Properties predicted by machine learning for real and hypothetical materials

[ML-r2SCAN+rVV10] monolayer MoSe2 supported on Mg (10-10): unrelaxed separation energy per unit area = 0.5 J/m²
[ML-r2SCAN+rVV10] monolayer ZrNCl supported on AuIn2 (111): unrelaxed separation energy per unit area = 0.3 J/m²
[ML-r2SCAN+rVV10] monolayer SnS2 supported on ZrC (100): unrelaxed separation energy per unit area = 0.9 J/m²
[ML-r2SCAN+rVV10] monolayer SnS2 supported on As (0001): unrelaxed separation energy per unit area = 0.3 J/m²
[ML-r2SCAN+rVV10] monolayer α-In2Se3 (tetrahedral In down) supported on Ti (10-11): unrelaxed separation energy per unit area = 6.3 J/m²
[ML-r2SCAN+rVV10] monolayer arsenene supported on ZrTe2: unrelaxed separation energy per unit area = 0.2 J/m²
[ML-r2SCAN+rVV10] monolayer GaS on TaN(100): unrelaxed separation energy per unit area = 2.1 J/m²
[ML-r2SCAN+rVV10] monolayer WSSe (Se side down) supported on Pd (100): unrelaxed separation energy per unit area = 1.3 J/m²
[ML-r2SCAN+rVV10] monolayer Sb2Te3 on NbSe2: unrelaxed separation energy per unit area = 0.3 J/m²
[ML-r2SCAN+rVV10] monolayer TiS3 supported on Al (100): unrelaxed separation energy per unit area = 2.4 J/m²
[ML-r2SCAN+rVV10] monolayer MoSe2 on VS2: unrelaxed separation energy per unit area = 0.4 J/m²
[ML-r2SCAN+rVV10] monolayer SnSe on HfTe2: unrelaxed separation energy per unit area = 0.3 J/m²
[ML-r2SCAN+rVV10] monolayer GeSe supported on Mo (110): unrelaxed separation energy per unit area = 4.1 J/m²
[ML-r2SCAN+rVV10] monolayer WSSe (S side down) supported on NbSe2: unrelaxed separation energy per unit area = 0.3 J/m²
[ML-r2SCAN+rVV10] monolayer GeS supported on NiSi2 (111): unrelaxed separation energy per unit area = 1.1 J/m²
[ML-r2SCAN+rVV10] monolayer GaS supported on AuIn2 (111): unrelaxed separation energy per unit area = 0.3 J/m²
[ML-r2SCAN+rVV10] monolayer Bi2Te3 supported on Pd (100): unrelaxed separation energy per unit area = 2.4 J/m²
[ML-r2SCAN+rVV10] monolayer GaS supported on Ti (10-11): unrelaxed separation energy per unit area = 6.3 J/m²
[ML-r2SCAN+rVV10] monolayer WSi2N4 supported on Ag (111): unrelaxed separation energy per unit area = 0.4 J/m²
[ML-r2SCAN+rVV10] monolayer MoSSe (S side down) on Mg(10-10): unrelaxed separation energy per unit area = 0.7 J/m²
[ML-r2SCAN+rVV10] monolayer SnS supported on TaSe2: unrelaxed separation energy per unit area = 0.4 J/m²
[ML-r2SCAN+rVV10] monolayer TiS3 supported on Pd (111): unrelaxed separation energy per unit area = 1.7 J/m²
[ML-r2SCAN+rVV10] monolayer MoTe2 supported on IrTe2: unrelaxed separation energy per unit area = 0.4 J/m²
[ML-r2SCAN+rVV10] monolayer α-In2Se3 (tetrahedral In down) supported on NbN (100): unrelaxed separation energy per unit area = 1.5 J/m²
[ML-r2SCAN+rVV10] monolayer WSi2N4 supported on As (0001): unrelaxed separation energy per unit area = 0.3 J/m²
[ML-r2SCAN+rVV10] monolayer WSi2N4 on Nb2CS2: unrelaxed separation energy per unit area = 0.3 J/m²
[ML-r2SCAN+rVV10] monolayer SnO supported on Td-MoTe2: unrelaxed separation energy per unit area = 0.2 J/m²
[ML-r2SCAN+rVV10] monolayer GeS supported on VS2: unrelaxed separation energy per unit area = 0.3 J/m²
[ML-r2SCAN+rVV10] monolayer SnS on ZrSiSe: unrelaxed separation energy per unit area = 0.3 J/m²
[ML-r2SCAN+rVV10] monolayer PdS2 supported on ZrSiS: unrelaxed separation energy per unit area = 0.3 J/m²
[ML-r2SCAN+rVV10] monolayer antimonene supported on Co (0001): unrelaxed separation energy per unit area = 1.5 J/m²
[ML-r2SCAN+rVV10] monolayer Sb2Te3 supported on Ti2CCl2: unrelaxed separation energy per unit area = 0.2 J/m²